Machine-learning estimates, not calculations

Formula, Theory, Remark, Work of separation [J/m²]
β-Mo₂N(001) covered by hexagonal MnAs(10-10), ML-r²SCAN+rVV10, -, 1.99
tetragonal SnF₄(001) covered by L21 Co₂FeAl(100), ML-r²SCAN+rVV10, this method failed a lab check: work of separation, 1.2
cubic FeRh(100) covered by tetragonal Hf₂Si(211), ML-r²SCAN+rVV10, -, 4.04
Pm-3m HfRu(100) on Fm-3m CeO2(111), ML-r²SCAN+rVV10, this method failed a lab check: work of separation, 3.56
β-WP₂(010) covered by WC-type ZrTe(10-11), ML-r²SCAN+rVV10, -, 2.71
tetragonal SrAu₂O₄(112) covered by hexagonal WSe₂(0001), ML-r²SCAN+rVV10, -, 0.39
Hf(0001) on top of WO₂(100), ML-r²SCAN+rVV10, "this method has passed no lab check, and failed one on pairs that react", 3.43
fluorite-type PtIn₂(111) covered by cubic ZrMo₂(100), ML-r²SCAN+rVV10, -, 3.11